BL TiTeS by ML-r2SCAN+rVV10 (remark: this method failed a lab check) → work of separation 0.319 J/m²
bilayer HfZrSe4 by ML-r2SCAN+rVV10 (remark: this method failed a lab check) → work of separation 0.285 J/m²